triclinic Ba2TiAlIn6O10 (space group P1) was studied in ML-DFT (r2SCAN), where its 44 component of the elastic stiffness tensor in Voigt notation equals 30 GPa.
rhombohedral V4ZnC2As (space group R3m) was studied in ML-DFT (r2SCAN), where its 44 component of the elastic stiffness tensor in Voigt notation equals 130 GPa.
Within ML-r2SCAN+rVV10, cubic CaY2Te4 (space group Fd-3m) is found to have a 44 component of the elastic stiffness tensor in Voigt notation of 12 GPa.
Within ML-r2SCAN+rVV10, PdTa2F12 (space group P-1) is found to have a 44 component of the elastic stiffness tensor in Voigt notation of 17 GPa.
orthorhombic LaY2Au3 (space group Cmmm) was studied in ML-DFT (r2SCAN), where its 44 component of the elastic stiffness tensor in Voigt notation equals 26 GPa.
Within ML-DFT (r2SCAN), trigonal BaSr2Ta6O18 (space group P321) is found to have a 44 component of the elastic stiffness tensor in Voigt notation of 72 GPa.
orthorhombic Y4Pd3Ag (space group Pmm2) was studied in ML-DFT (r2SCAN), where its 44 component of the elastic stiffness tensor in Voigt notation equals 31 GPa.
Within ML-DFT (r2SCAN), Hf4GaSnC2 (space group P-6m2) is found to have a 44 component of the elastic stiffness tensor in Voigt notation of 106 GPa.
Within ML-DFT (r2SCAN), Hf6Mg3IrPd5Pt12 (space group P3m1) is found to have a 44 component of the elastic stiffness tensor in Voigt notation of 75 GPa.
Within ML-DFT (r2SCAN), TiIn3Pd2 (space group P-62m) is found to have a 44 component of the elastic stiffness tensor in Voigt notation of 41 GPa.
Within ML-DFT (r2SCAN), tetragonal LaCu9Sn4 (space group I4/mcm) is found to have a 44 component of the elastic stiffness tensor in Voigt notation of 48 GPa.
hexagonal Sr6IrAs2 (space group P-62m) was studied in ML-r2SCAN+rVV10, where its 44 component of the elastic stiffness tensor in Voigt notation equals 24 GPa.
monoclinic Ga4SnSe7 (space group Pc) was studied in ML-r2SCAN+rVV10, where its 44 component of the elastic stiffness tensor in Voigt notation equals 17 GPa.
Within ML-DFT (r2SCAN), tetragonal CoNi4Zn3 (space group P4/mmm) is found to have a 44 component of the elastic stiffness tensor in Voigt notation of 124 GPa.
Ba6Cu3N5 (space group P42mc) was studied in ML-DFT (r2SCAN), where its 44 component of the elastic stiffness tensor in Voigt notation equals 16 GPa.
Y2Au4Ga3Al (space group P-4m2) was studied in ML-DFT (r2SCAN), where its 44 component of the elastic stiffness tensor in Voigt notation equals 36 GPa.
monoclinic NbFeCo2Sn2PbO11 (space group P21/c) was studied in ML-r2SCAN+U, where its 44 component of the elastic stiffness tensor in Voigt notation equals 77 GPa.
Within ML-DFT (r2SCAN), monoclinic La5In (space group C2/m) is found to have a 44 component of the elastic stiffness tensor in Voigt notation of 22 GPa.
Within ML-r2SCAN+U, monoclinic Sr3CaNi2W2O12 (space group P21/m) is found to have a 44 component of the elastic stiffness tensor in Voigt notation of 81 GPa.
cubic Nb6ZnIn (space group Pm-3) was studied in ML-DFT (r2SCAN), where its 44 component of the elastic stiffness tensor in Voigt notation equals 31 GPa.
Within ML-DFT (r2SCAN), triclinic Ba3Sc2SnSe9 (space group P-1) is found to have a 44 component of the elastic stiffness tensor in Voigt notation of 23 GPa.
Within ML-r2SCAN+U, triclinic Ti4NiPb3O12 (space group P-1) is found to have a 44 component of the elastic stiffness tensor in Voigt notation of 64 GPa.
Bi4Te3S3 (space group Cm) was studied in ML-r2SCAN+rVV10 and r2SCAN, where its 44 component of the elastic stiffness tensor in Voigt notation equals 19 GPa.
Within ML-DFT (r2SCAN), tetragonal Y4WAl5 (space group P4/mmm) is found to have a 44 component of the elastic stiffness tensor in Voigt notation of 79 GPa.
orthorhombic Sc2InS4 (space group Cmcm) was studied in ML-r2SCAN+rVV10, where its 44 component of the elastic stiffness tensor in Voigt notation equals 27 GPa.
monoclinic La8CoSb2 (space group C2/m) was studied in ML-DFT (r2SCAN), where its 44 component of the elastic stiffness tensor in Voigt notation equals 24 GPa.
Within ML-DFT (r2SCAN), tetragonal La2OsAu3Si4 (space group P-4m2) is found to have a 44 component of the elastic stiffness tensor in Voigt notation of 73 GPa.
orthorhombic TiMgB (space group Cmcm) was studied in ML-DFT (r2SCAN), where its 44 component of the elastic stiffness tensor in Voigt notation equals 82 GPa.
Within ML-DFT (r2SCAN), orthorhombic MgFe3C4 (space group Cmcm) is found to have a 44 component of the elastic stiffness tensor in Voigt notation of 85 GPa.
Cs3SbS4 (space group Pnma) was studied in ML-r2SCAN+rVV10, where its 44 component of the elastic stiffness tensor in Voigt notation equals 7 GPa.
Within ML-DFT (r2SCAN), trigonal SrSiSeO6 (space group P-3m1) is found to have a 44 component of the elastic stiffness tensor in Voigt notation of 48 GPa.
tetragonal Mg3Zn3Hg4Se10 (space group I-4) was studied in ML-r2SCAN+rVV10 and r2SCAN, where its 44 component of the elastic stiffness tensor in Voigt notation equals 24 GPa.